Surrogate-model predictions

* zinc-blende aluminum arsenide (F-43m, no. 216), N–O defect pair ($\mathrm{N_{As}}$–$\mathrm{O_{i}}$): estimated DFT-HSE06 complex binding energy (positive = bound) for Fermi energy at mid-gap 0.56 eV
* cubic indium oxide, H–N defect pair ($\mathrm{H_{i}}$–$\mathrm{N_{i}}$): ML-estimated DFT-HSE06 (remark: shallow levels aren't counted) (+2/0) CTL above the VBM 1.43 eV
* α-alumina, C–Co defect pair ($\mathrm{C_{O}}$–$\mathrm{Co_{i}}$): ML-predicted DFT-HSE06 (remark: shallow levels aren't counted) (+6/+5) CTL above the VBM 0.65 eV
* HfZrO$_{4}$ (HZO) (Pc, no. 7), Ca–vacancy defect pair ($\mathrm{Ca_{Hf}}$–$\mathrm{v_{Zr}}$), compositionally ordered alloy: ML-DFT-HSE06 (remark: shallow levels aren't counted) (0/-2) CTL above the VBM 1.41 eV
* ZnO (zinc oxide) (P6$_{3}$mc, no. 186), migration of the $\mathrm{Mn_{Zn}}$–$\mathrm{v_{Zn}}$ pair, wurtzite, charge state +3: surrogate DFT-r2SCAN migration barrier 1.97 eV
* monoclinic zirconia (P2$_{1}$/c, no. 14), Ba–Si defect pair ($\mathrm{Ba_{Zr}}$–$\mathrm{Si_{Zr}}$): ML-DFT-HSE06 (remark: shallow levels aren't counted) (+1/0) CTL above the VBM 0.6 eV
* zinc-blende indium phosphide (F-43m, no. 216), Se–Na defect pair ($\mathrm{Se_{P}}$–$\mathrm{Na_{i}}$): ML-predicted DFT-HSE06 complex binding energy (positive = bound) for Fermi energy at the valence band edge -0.39 eV
* diamond (carbon), Be–Cu defect pair ($\mathrm{Be_{i}}$–$\mathrm{Cu_{i}}$): ML-estimated DFT-HSE06 (remark: shallow levels aren't counted) (0/-1) CTL above the VBM 4.9 eV
* β-gallium oxide (C2/m, no. 12), Mg–Ga defect pair ($\mathrm{Mg_{Ga}}$–$\mathrm{Ga_{i}}$): ML-predicted DFT-HSE06 complex binding energy (positive = bound) for Fermi level at the host's own trapped hole's level 1.3 eV
* beta-silicon nitride, Lu–Sn defect pair ($\mathrm{Lu_{Si}}$–$\mathrm{Sn_{Si}}$): ML-DFT-HSE06 (remark: shallow levels aren't counted) (+1/0) CTL below the CBM 5.53 eV
* 4H-silicon carbide, pair made of Be on the C site and vanadium on the Si site: surrogate DFT-HSE06 (remark: shallow levels aren't counted) (0/-1) CTL above the VBM 1 eV
* Si2N2O (Cmc21), Ga migration by the vacancy mechanism, orthorhombic, on N's site, paired with a vacancy of N, charge -1: ML-DFT-r2SCAN migration barrier 4.23 eV
* cubic Y2O3 (Ia-3), Al on Y's site next to Se on O's site: estimated DFT-HSE06 (remark: shallow levels aren't counted) (+2/0) CTL above the VBM 1.63 eV
* monoclinic hafnium oxide, C–P defect pair ($\mathrm{C_{O}}$–$\mathrm{P_{Hf}}$): ML-estimated DFT-HSE06 (remark: shallow levels aren't counted) (+7/+5) CTL above the VBM 1.37 eV
* zinc-blende gallium arsenide (F-43m, no. 216), C–Zn defect pair ($\mathrm{C_{Ga}}$–$\mathrm{Zn_{Ga}}$): surrogate DFT-HSE06 complex binding energy (positive = bound) for Fermi energy at mid-gap 0.41 eV
* wurtzite gallium nitride, Be–Fe defect pair ($\mathrm{Be_{i}}$–$\mathrm{Fe_{i}}$): ML-estimated DFT-HSE06 complex binding energy (positive = bound) for neutral defects 0.6 eV
* quartz (silica) (P3$_{2}$21, no. 154), Ag–B defect pair ($\mathrm{Ag_{Si}}$–$\mathrm{B_{Si}}$): ML-predicted DFT-HSE06 (remark: shallow levels aren't counted) (-3/-4) CTL above the VBM 5.4 eV
* Si (silicon) (Fd-3m, no. 227), diffusion of interstitial Cl, diamond-cubic, charge state -1: ML-DFT-HSE06 migration barrier 1.19 eV
* rhombohedral lanthanum aluminate, F–Zn defect pair ($\mathrm{F_{O}}$–$\mathrm{Zn_{La}}$): ML-predicted DFT-HSE06 complex binding energy (positive = bound) for neutral defects 5.2 eV
* argutite (germanium dioxide), C–Ta defect pair ($\mathrm{C_{Ge}}$–$\mathrm{Ta_{Ge}}$): ML-estimated DFT-HSE06 complex binding energy (positive = bound) for neutral defects 0.57 eV
* molybdenite (molybdenum disulfide) (P6$_{3}$/mmc, no. 194), O–Li defect pair ($\mathrm{O_{S}}$–$\mathrm{Li_{i}}$): ML-DFT-HSE06 complex binding energy (positive = bound) for $\mathrm{O_{S}}$ (q = 0) + $\mathrm{Li_{i}}$ (q = +1) ⇌ ($\mathrm{O_{S}}$-$\mathrm{Li_{i}}$) (q = +1) 0.09 eV
* cubic Sc2O3 (Ia-3), Ge on Sc's site next to a vacancy of O: surrogate DFT-HSE06 (remark: shallow levels aren't counted) (0/-1) CTL above the VBM 4.29 eV
* rutile tin dioxide, In–Na defect pair ($\mathrm{In_{Sn}}$–$\mathrm{Na_{Sn}}$): surrogate DFT-HSE06 complex binding energy (positive = bound) for $\mathrm{In_{Sn}}$ (q = -1) + $\mathrm{Na_{Sn}}$ (q = 0) ⇌ ($\mathrm{In_{Sn}}$-$\mathrm{Na_{Sn}}$) (q = -1) 0.69 eV
* TiO$_{2}$ (titanium dioxide) (P4$_{2}$/mnm, no. 136), diffusion of interstitial Mo, rutile, charge state +3: estimated DFT-r2SCAN migration barrier 1.82 eV